crystal & symmetry & method & plasmonic quality −ε1/ε2 at 633 nm \\
\hline
BaNi$_{2}$Bi$_{2}$ & #139 & ML-r2SCAN & 0.13 \\